ML estimates for materials that may not exist.

Formula & Space group & Case & Method & Valence band maximum below the vacuum level [eV] \\
\hline
BaCuNbO4 & I-4 & (100) surface & ML-r²SCAN & 4.43 \\
YAl2F9 (10-10) surface & P321 & - & ML-r²SCAN & 9.94 \\
ordered SrTe0.25Se0.75 (20-1) surface & P21/m & - & ML-r²SCAN+rVV10 & 4.60 \\
K3TaSe4 (110) surface & Pmn21 & - & ML-r²SCAN & 4.62 \\
Ba4LaBiTe4 (110) surface & F-43m & - & ML-r²SCAN+rVV10 & 3.91 \\
Na3Fe2Se4 (111) surface & Pnma & - & ML-r²SCAN & 4.32 \\
Zn26BeSe27 & F-43m & (110) surface & ML-r²SCAN & 6.01 \\
MgGeSeO6 (0001) surface & P312 & - & ML-r²SCAN & 6.85 \\